Rough figures, taken from calculations and perturbed at random

1. wurtzite GaN (P63mc), F on N's site next to F on N's site: approximate DFT-HSE06 E_bind for F_{N}[0] + F_{N}[2+] -> (F_{N}–F_{N})[2+] (> 0 is attractive) 1.04 eV